Output of a DFT surrogate for known or invented materials.

We ran ML-r2SCAN meta-GGA on ThRa6Te8 in Fm-3m and found that its modulus of rigidity (G) is 14.1 GPa.
We ran ML-r2SCAN+rVV10 on amorphous 79.1SiO2–9.9P2O5–11CaO (mol%) (remark: a learned potential made the glass) and found that its energy of formation is -2.88 eV/atom.
We ran ML-r2SCAN meta-GGA on the (0001) surface of Nb2CAs in P63/mmc and found that its work function is 5.43 eV.
We ran ML-r2SCAN with hybrid band edges on a 4H-SiC channel with a Hf0.6Al0.4O1.1P0.47 dielectric (remark: a learned potential made the glass; this method failed a lab check) and found that its conduction band offset (Hf0.6Al0.4O1.1P0.47 relative to 4H-SiC) is 0.32 eV.
We ran ML-r2SCAN+rVV10 with HSE06 band edges on Cr(110) on KTaO3(110) (cubic perovskite structure) and found that its E_c − E_F at the interface is -0.35 eV.
When LaGaO3/PbSn0.5Ti0.5O3 on a (001) K0.5Ag0.5TaO3 substrate is calculated with an ML model of a dielectric-dependent hybrid + SOC (remark: this method failed a lab check), the valence-band edge of LaGaO3 above that of PbSn0.5Ti0.5O3 is -0.90 eV.
We ran ML-r2SCAN+rVV10 with HSE06 band edges on Ca3AsN(100) on AgInO2(01-12), lattice match 2 and found that its valence-band edge of Ca3AsN above that of AgInO2 is 1.75 eV.
When two-layer NiBr2 is calculated with ML-r2SCAN+rVV10 (remark: this method failed a lab check), the ideal work of separation is 0.220 J m⁻².